Estimates, from a fitted model

For each compound: ML-estimated band gap [electronvolts]; ML-estimated bulk modulus K [gigapascals]; ML-estimated volume per atom V₀ [Å³ per atom]; ML-estimated energy of formation [eV/at.]
CaS0.2Cr0.8O3 = 1.77, 126, 11.8, -2.71
CsHfCuS3 = 1.62, 41.6, 23, -1.47
Lu2CdSO3 = 3.43, 122, 16.0, -2.92
Ca3CoKTe4 = 1.34, 27.8, 32, -1.33
DyFeSe3 = 0.58, 66, 22, -1.23
La2Ga0.33SbSe0.02S4.98 = 1.86, 52, 24, -1.66
Ge11Te6Pb6Se14 = 0.86, 31.8, 27, -0.35
Zr0.4Sn0.6I3 = 1.79, 11.3, 41, -0.75